Approximate values: calculated results with some random noise added.

For an aluminum atom occupying a zinc lattice site neighboring a nitrogen atom occupying an oxygen lattice site in zinc oxide (ZnO), the energy of the lowest-lying structure found with net charge 0 and pair distance 3.23 Å, referenced to the closest pair at the approximate r2SCAN level of theory is 0.33 eV.
Approximate dielectric-dependent hybrid+SOC | the interface of β-AlInxGa1−xO3 (x = 0.25) with β-(AlxGa1−x)2O3 (x = 0.375) (substrate: β-Al0.75Ga1.25O3(−201)) (remark: this method failed a lab check: barrier for holes) | valence band discontinuity ΔE_v (positive if higher in β-AlIn0.25Ga0.75O3) | 0.05 eV
Result for P migration by the interstitial mechanism in CaF2 (Fm-3m, fluorite-type, charge +5) (remark: 7 of the search's elastic bands or relaxations gave no result, which could hide a lower path; In r2SCAN a form with the displaced host atom further from the guest, or the host further rearranged, lies up to 0.1 eV below the lowest compact form; In r2SCAN the search met a form with two or more host atoms on other elements' sites, 2.6 eV under the path's top), approximate r2SCAN level, energy barrier for three-dimensional migration: 2.31 eV.
For a zinc atom occupying a gallium lattice site neighboring a fluorine interstitial defect in gallium nitride (GaN) (remark: Zn_Ga–F_i(+1) can rearrange into a lower defect; Zn_Ga–F_i can rearrange into a lower defect; F_i can rearrange into a lower defect), approximate HSE06 gives the pair binding energy (E_F at the VBM, energy released on pairing) as 0.5 eV.
Q: What is the approximate PBE0 pair binding energy (Ga_In[1+] + F_i[1+] -> (Ga_In–F_i)[2+], energy released on pairing) for a gallium atom occupying an indium lattice site neighboring a fluorine interstitial defect in bixbyite indium oxide (Ia-3) (remark: Ga_In–F_i(+2) can rearrange into a lower defect; Ga_In–F_i can rearrange into a lower defect; F_i(+1) can rearrange into a lower defect; F_i can rearrange into a lower defect)? A: about 0.3 eV.
The approximate HSE06 result for the E(impurity at interface) − E(impurity in bulk Si) of substitutional Mg on Ge or Si sites at the Ge/Si(111) interface (1.95×10¹⁴/cm²) is about -0.9 eV.
